ML estimates for possibly hypothetical materials (not first-principles results):

Calculations on a vacant Ba site in BaCuScTe2S (space group Cmcm, No. 63) (optimal growth conditions for forming the defect) with ML-r2SCAN+rVV10 with HSE06 band edges (remark: further charges may be stable) yield a formation energy with Fermi level in mid gap of 0.48 eV.